Estimates, from a fitted model

ML-estimated elastic constant C12 [GPa]:
Yb-Ni compound YbNi3 94
Ni-Rh compound Ni0.11Rh0.89 161
silver tin bromide Ag3Sn2Br11 12.5
SnAl2O4 (Fd-3m) 89
C3MoZr2 133
zirconium titanium carbide Zr0.8Ti0.2C0.94 (No. 225) 106
Zn0.97Cr0.03O2H2 47.4
cesium zinc fluoride CsZnF3 34.0